Formula, Space group, Functional, Result
Lu2CdSe4, Imma, ML-DFT (r2SCAN), high-frequency dielectric constant ε∞ (r2SCAN) 6.82
LTT La2CoO4, -, ML-PBE0, electronic part of the relative permittivity (εel) 4.43
monoclinic BaFe2(PO4)2, P21/c, ML-hybrid DFT (HSE06), electronic part of the relative permittivity (εel) 2.91
triclinic Rb4KSn8TeI3Cl16, P1, ML-HSEsol, electronic part of the relative permittivity (εel) 4.14
monoclinic MgBaCrSnO6, Pc, ML-r²SCAN+U and HSE06, electronic part of the relative permittivity (εel) 4.50
monoclinic ordered Ca6Se1.5S1.5N2, Cc, ML-hybrid DFT (HSE06), electronic part of the relative permittivity (εel) 4.98
monoclinic BaHf2O5, C2/m, ML-PBE0, electronic part of the relative permittivity (εel) 3.71
rhombohedral Li3TeS3Br, R3m, ML-DFT (r2SCAN), high-frequency dielectric constant ε∞ (r2SCAN) 4.07
monoclinic NaCa3Si2N5, C2/c, ML-DFT (r2SCAN), high-frequency dielectric constant ε∞ (r2SCAN) 4.54
hexagonal tantalum dioxyfluoride, P6/mmm, ML-r²SCAN+U and HSE06, electronic part of the relative permittivity (εel) 3.40
hexagonal NaTcO4·3H2O, P63mc, ML-r²SCAN and r²SCAN+rVV10, electronic part of the relative permittivity (εel) 2.68
orthorhombic SrGdO2F, Pnma, ML-DFT (r2SCAN), electronic part of the relative permittivity (εel) 3.35
tetragonal EuBi2S4Br, P4/mmm, ML-r²SCAN and HSE06, electronic part of the relative permittivity (εel) 8.3
rhombohedral Nb2Ru3Sn2, R3m, ML-hybrid DFT (HSE06), electronic part of the relative permittivity (εel) 24.3
monoclinic Rb5P8, C2/m, ML-hybrid DFT (HSE06), electronic part of the relative permittivity (εel) 4.43
Cu2SiTe3, Cmc21, ML-DFT (r2SCAN), electronic part of the relative permittivity (εel) 13.0
tetragonal ordered AlAs0.5P0.5, P-4m2, ML-DFT (r2SCAN), high-frequency dielectric constant ε∞ (r2SCAN) 7.76
orthorhombic ordered LiGe0.5Si0.5S2, Pmn21, ML-r²SCAN and HSE06, electronic part of the relative permittivity (εel) 5.41
tetragonal Ag2WSe4, P-42m, ML-r²SCAN and r²SCAN+rVV10, electronic part of the relative permittivity (εel) 5.95
rhombohedral CsMgFe3SnO8, R3, "ML-HSE06, on the structure from r²SCAN+U", electronic part of the relative permittivity (εel) 3.88
triclinic ordered Ga1.125Al0.875O3, P1, ML-hybrid DFT (HSE06), electronic part of the relative permittivity (εel) 3.30
orthorhombic Y4Hf4O11, Pnnm, ML-DFT (r2SCAN), electronic part of the relative permittivity (εel) 7.21
Na2Mg8CoAuO12, I4/m, ML-r²SCAN+U and HSE06, electronic part of the relative permittivity (εel) 3.69
monoclinic AlB18Sb4, C2, ML-hybrid DFT (HSE06), electronic part of the relative permittivity (εel) 9.1